Properties predicted by machine learning for real and hypothetical materials

We ran ML-DFT-HSE06 on Ga(HF2)F2 in Cc, No. 9 and found that its estimated band gap is 8.02 eV.
When CsRb3Er4O8 in R-3m, No. 166 is calculated with ML-DFT-HSE06 (remark: 4f levels left out), the estimated band gap is 4.63 eV.
When Sr2LaNbN4 in Pmn21, No. 31 is calculated with ML-DFT-HSE06, the estimated band gap is 2.78 eV.
We ran ML-G0W0 with spin-orbit coupling on Cs8Zr3Ti11GeTaPO35 in P1, No. 1 and found that its estimated band gap is 4.47 eV.
When Ag8Te in P4/nmm, No. 129 is calculated with ML-DFT-HSE06, the estimated band gap is 0.00 eV.
We ran ML-DFT-HSE06 on RbTi2Br6 in C2/m, No. 12 and found that its estimated band gap is 1.04 eV.
We ran ML-DFT-HSE06 on PbCd2TiO6 in R3, No. 146 and found that its estimated band gap is 2.54 eV.
When BaSrCaWO6 in F-43m, No. 216 is calculated with ML-DFT-HSE06, the estimated band gap is 4.20 eV.
We ran ML-DFT-HSE06 on Ga2Ge3Se4S4 in Pnma and found that its estimated band gap is 1.77 eV.
When Ca2(CN2)I2 in C2/m, No. 12 is calculated with ML-GW (G₀W₀@r2SCAN), the estimated band gap is 6.15 eV.
When Cs2KUSe2S2 in P2/m, No. 10 is calculated with ML-DFT-HSE06, the estimated band gap is 1.98 eV.
We ran ML-HSEsol on Ca7MgZn16Sb16 in P3m1, No. 156 and found that its estimated band gap is 0.41 eV.
When Si8H2Cu2N12O in C2/c, No. 15 is calculated with ML-DFT-HSE06, the estimated band gap is 3.58 eV.
When CaYAgSe3 in P21/m, No. 11 is calculated with ML-DFT-HSE06, the estimated band gap is 1.54 eV.
We ran ML-DFT-HSE06 on Cu13HgRh2O18 in I-4 and found that its estimated band gap is 0.51 eV.
We ran ML-DFT-HSE06 on silicon diiodide in R-3m, No. 166 and found that its estimated band gap is 1.97 eV.
When Pd3Rh3Zn in R-3m, No. 166 is calculated with ML-DFT-HSE06, the estimated band gap is 0.00 eV.
We ran ML-DFT-HSE06 on Ce2Sc5Ge2S8 in P-31m, No. 162 and found that its estimated band gap is 0.00 eV.
We ran ML-DFT-HSE06 on TlTaOCl4 in C2, No. 5 and found that its estimated band gap is 3.12 eV.
When V2C3 in Pnma, No. 62 is calculated with ML-DFT-HSE06, the estimated band gap is 0.00 eV.
We ran ML-DFT-HSE06 on GaSbO2 in P63/mmc, No. 194 and found that its estimated band gap is 0.00 eV.
We ran ML-DFT-HSE06 on C26H32Cl4N4O2Pt in P-1, No. 2 and found that its estimated band gap is 3.30 eV.
When La3GaBr3 in P-4c2, No. 116 is calculated with ML-DFT-HSE06, the estimated band gap is 0.00 eV.
When BaBe(AsO4)F in Cc, No. 9 is calculated with an ML model of an optimally tuned hybrid with spin-orbit coupling, the estimated band gap is 8.55 eV.
When PbTi2O2 in I4/mmm is calculated with ML-DFT-HSE06, the estimated band gap is 0.00 eV.
We ran ML-DFT-HSE06 on Ta4In3I6Cl8O4 in C2/m, No. 12 and found that its estimated band gap is 0.56 eV.
We ran ML-DFT-HSE06 on Eu2Th2O7 in Fd-3m, No. 227 and found that its estimated band gap is 3.02 eV.
When PrNi2As2PO11 in Pmc21 is calculated with ML-DD-r2SCANH (remark: 4f levels left out), the estimated band gap is 5.75 eV.
We ran ML-DFT-HSE06 on BaThSb2 in P63/mmc, No. 194 and found that its estimated band gap is 0.34 eV.
When SrSbO2F in P21/m is calculated with ML-DFT-HSE06, the estimated band gap is 3.87 eV.
We ran ML-DFT-HSE06 on TlAlGeO3 in P21/m, No. 11 and found that its estimated band gap is 1.47 eV.
We ran ML-DFT-HSE06 on Ag2USeS2 in C2/m and found that its estimated band gap is 1.82 eV.